compound & space group & functional & remark & result \\
\hline
orthorhombic Sr2Ta2O7(010) deposited on cubic PbSe(111) & - & ML-r2SCAN+rVV10 & this method failed a lab check & work of interfacial separation 0.4 J/m² \\
SrCaBN2F & R3m & ML-HSE06 & - & predicted VBM–CBM gap 3.7 eV \\